Machine-learning estimates, not calculations

LaSb(100)/ScN(100) | ML-r²SCAN+rVV10 (remark: this method failed a lab check: work of separation) | work of separation: 0.9 J/m²